Values estimated by a neural network for materials that may not exist (not first-principles results):

Rb3HfSi2BiO12 (space group C2/m, no. 12)
functional: ML-DFT (r2SCAN)
mean sound speed: 3.05 km/s

CaPt2AuB (space group P4mm, no. 99)
functional: ML-DFT (r2SCAN)
mean sound speed: 2.21 km/s

YMo2B2 (space group I4/mmm, no. 139)
functional: ML-DFT (r2SCAN)
mean sound speed: 4.08 km/s

YAuS2 (space group R-3m, no. 166)
functional: ML-r²SCAN+rVV10
mean sound speed: 1.79 km/s

Cu3Au4Ga (space group Cmmm, no. 65)
functional: ML-DFT (r2SCAN)
mean sound speed: 1.55 km/s

Ca2MnRuO6 (space group I4/m)
functional: ML-r²SCAN+U
mean sound speed: 4.47 km/s

Si4H4Br2CuN8O6 (space group P2_1/c, no. 14)
functional: ML-r²SCAN+rVV10
mean sound speed: 2.77 km/s

Ga14ZnVO16 (space group P4/mmm, no. 123)
functional: ML-r²SCAN+U
mean sound speed: 3.57 km/s

ordered AlMo3.5W0.5N5 (space group I4/mmm, no. 139)
functional: ML-DFT (r2SCAN)
mean sound speed: 5.26 km/s

NbMn2Ni9 (space group P4/mmm, no. 123)
functional: ML-DFT (r2SCAN)
mean sound speed: 3.72 km/s

Mg3ZrCu2 (space group R-3, no. 148)
functional: ML-DFT (r2SCAN)
mean sound speed: 3.13 km/s

WNbNiCo (space group Pmmm, no. 47)
functional: ML-DFT (r2SCAN)
mean sound speed: 3.11 km/s

NbV10Fe6Rh10 (space group I-4m2, no. 119)
functional: ML-DFT (r2SCAN)
mean sound speed: 3.33 km/s

Zr2PtZn (space group Pmmm)
functional: ML-DFT (r2SCAN)
mean sound speed: 2.37 km/s

C12H10MgN2O6 (space group C2/c, no. 15)
functional: ML-r²SCAN+rVV10
mean sound speed: 2.83 km/s

Sc3Ti4Sn2Zn2 (space group Immm, no. 71)
functional: ML-DFT (r2SCAN)
mean sound speed: 3.30 km/s

Hf3Rh2PdGa3 (space group P-62m)
functional: ML-DFT (r2SCAN)
mean sound speed: 2.72 km/s

CuRhZn (space group Cm, no. 8)
functional: ML-DFT (r2SCAN)
mean sound speed: 2.73 km/s

Pt2NbO6 (space group P4_2/mnm, no. 136)
functional: ML-DFT (r2SCAN)
mean sound speed: 3.16 km/s

Yb5ScS6 (space group C2/m)
functional: ML-DFT (r2SCAN)
mean sound speed: 2.99 km/s

C16H14N4O4 (space group P1, no. 1)
functional: ML-DFT (r2SCAN)
mean sound speed: 2.25 km/s

ordered Ba0.5Ca0.5AlGeAu2 (space group P4/nmm, no. 129)
functional: ML-DFT (r2SCAN)
mean sound speed: 2.01 km/s

La4VZn8Co (space group P4/nmm, no. 129)
functional: ML-DFT (r2SCAN)
mean sound speed: 2.44 km/s

ordered BaS0.25Se0.75 (space group P-3, no. 147)
functional: ML-r²SCAN+rVV10
mean sound speed: 2.39 km/s